Within ML-r2SCAN+rVV10, R-3m LaCuO2(01-12) on Ia-3 Y2O3(110) (remark: this method failed a lab check) is found to have a work of separation of 1.23 J/m². Within an ML model of the study of a defect (r2SCAN+rVV10, against HSE06's band edges), interstitial Cl in AgBS2 (space group Pna21) (remark: further charges may be stable) is found to have a defect's formation energy in mid-gap, under the growth that favours it of 3.25 eV. Mg$_{3}$Ti on amorphous Al$_{2}$O$_{3}$ was studied in ML-DFT-r2SCAN (remark: a learned potential made the glass), where its unrelaxed work of separation equals 1.69 J/m². Within ML-DFT-HSE06, FeBa(O$_{2}$)(OH)$_{2}$ (space group P2/m, No. 10) is found to have an estimated band gap of 2.87 eV.